Machine-learning estimates, not calculations

a film of Pd(001) on α-silicon nitride-type Si₃N₄(0001) was studied in ML-predicted r2SCAN+rVV10 (remark: this method failed its lab check), where its W_sep equals 2.14 J/m2.
the orthorhombic VB(010)/B35 CoSn(101̄0) interface was studied in ML-predicted r2SCAN+rVV10, where its W_sep equals 3.76 J/m2.